crystal; symmetry; theory; result
YMgFe4; F-43m, No. 216; ML-r2SCAN, from the Fermi surface; mean plasma frequency 3.57 eV
Li3Rh2Pd; P4/mmm, No. 123; ML-DFT-r2SCAN; bare plasma frequency ω_pl 6.50 eV
Cu2ErTcO6; Fm-3m; ML-DFT-r2SCAN; bare plasma frequency ω_pl 1.48 eV
Au5CdSi; P4/mmm; ML-DFT-r2SCAN; r2SCAN plasma frequency 7.30 eV
Hf32C3Se9S16; P-6m2, No. 187; ML-DFT-r2SCAN; bare plasma frequency ω_pl 2.00 eV
Ba2AgSb2Si; Fmmm; ML-DFT-r2SCAN; bare plasma frequency ω_pl 1.62 eV
Nd2Zn3Ti; P63/mmc, No. 194; ML-DFT-r2SCAN; bare plasma frequency ω_pl 2.46 eV
La2Pd3Sn2; C2, No. 5; ML-DFT-r2SCAN; bare plasma frequency ω_pl 2.32 eV
BaIr2In9; P6/mmm, No. 191; ML-DFT-r2SCAN; bare plasma frequency ω_pl 2.90 eV
Ir2Ni5Pt4; C2/m, No. 12; ML-DFT-r2SCAN; bare plasma frequency ω_pl 3.99 eV
Y2Ag6Al; P-3m1; ML-DFT-r2SCAN; r2SCAN plasma frequency 4.46 eV
Ti2VPt; Pmmn, No. 59; ML-DFT-r2SCAN; bare plasma frequency ω_pl 2.63 eV